1. non-crystalline Si₀.₆₈Sc₀.₂₅Ti₀.₀₇O₁.₈₇: an ML model of a learned potential volumetric mass density 2.5 g/cm^3
2. SrAlClO₆ (P-31c): ML-DFT-HSE06 predicted E_gap 5.3 eV
3. Cs₃KBa₂Ce₂O₈ (R3): ML-r2SCAN+rVV10 average electron effective mass 25 m0
4. Ag₃CdAl₂ (R32): ML-DFT-r2SCAN elastic shear modulus 38 GPa